| Formula | Space group | Method | Remark | Highest phonon wavenumber at q = 0 (without LO–TO splitting) [1/cm] |
|---|---|---|---|---|
| C8H8HoNO9 | P-1 | ML-r2SCAN+rVV10 | without LO-TO splitting | 3729 |